Estimated by a model fitted to DFT

According to ML-r2SCAN+rVV10, Na (110)/Li-terminated LiAlO₂ (101) (remark: this method failed a lab check: a work of adhesion's change between two substrates) has a W_sep of 0.42 J/m². At the ML-r2SCAN+rVV10 level, the tetragonal Zr₅Te₄ (110)/hexagonal MgTe (11-20) interface (remark: this method failed a lab check: work of separation) shows a W_sep of 0.37 J/m². According to ML-r2SCAN+rVV10, the cubic ZrRu (110)/hexagonal Ru (0001) interface has a W_sep of 4.68 J/m². At the ML-r2SCAN+rVV10 level, the rhombohedral Ni₃S₂ (10-11)/rutile IrO₂ (110) interface shows a W_sep of 1.55 J/m². At the ML-r2SCAN+rVV10 level, the orthorhombic Rh₂O₃ (010)/rhombohedral LaAlO₃ (11-20) interface shows a W_sep of 3.29 J/m². According to ML-r2SCAN+rVV10, the cubic YPd₃ (100)/α-Ga (111) interface has a W_sep of 3.43 J/m². According to ML-r2SCAN+rVV10, the fcc Al (100)/orthorhombic SiSe₂ (100) interface (remark: this method failed a lab check: work of separation) has a W_sep of 0.22 J/m². According to ML-r2SCAN+rVV10, the fcc Cu (110)/hexagonal Nb₅N₆ (10-10) interface has a W_sep of 3.05 J/m². At the ML-r2SCAN+rVV10 level, the tetragonal TiAl (110)/α-MoGe₂ (001) interface shows a W_sep of 3.16 J/m². According to ML-r2SCAN+rVV10, Pd (111)/MgCO₃ (10−14) (remark: this method failed a lab check: a work of adhesion's change between two substrates) has a W_sep of 0.66 J/m². According to ML-r2SCAN+rVV10, the orthorhombic Cr₃C₂ (001)/monoclinic La₂Si₂O₇ (011) interface (remark: this method failed a lab check: work of separation) has a W_sep of 1.12 J/m². At the ML-r2SCAN+rVV10 level, the 1T'-MoTe₂ (001)/orthorhombic ZrTe₅ (010) interface shows a W_sep of 0.21 J/m².